Machine-learning estimates, not calculations

## theta-Al2O3, Ag_Al-F_i pair
estimated HSE06 results
remark: shallow levels aren't counted
thermodynamic 0/-1 level above the valence band: 1.27 eV

## monoclinic HfO2 (space group P21/c), complex of a Li atom occupying a Hf site and a N atom at an interstitial site
ML-HSE06 results
remark: shallow levels aren't counted
transition level above valence band (-4/-6): 4.31 eV

## diamond cubic Si (space group Fd-3m), Ag_Si-B_Si complex
estimated HSE06 results
remark: shallow levels aren't counted
0/-1 level relative to the VBM: 0.54 eV

## wurtzite AlN, S substituting for N next to Mn substituting for Al
ML-HSE06 results
remark: shallow levels aren't counted
transition level for +1/0 relative to the VBM: 1.79 eV

## ZB InP, gallium atom occupying a phosphorus site next to an oxygen atom occupying a phosphorus site
ML-predicted HSE06 results
remark: shallow levels aren't counted
0/-1 level, VBM-referenced: 0.86 eV

## monoclinic ZrO2 (space group P21/c), first-neighbour pair formed by a single C atom replacing Zr and a vacancy left by a missing O atom
ML-HSE06 results
remark: shallow levels aren't counted
transition level above valence band (0/-1): 4.15 eV

## HfZrO4 (space group Pc), one P atom in place of a host Hf atom as a nearest neighbour of the V_Zr defect, an ordered alloy
estimated HSE06 results
remark: shallow levels aren't counted
transition level for -5/-7 relative to the VBM: 5.55 eV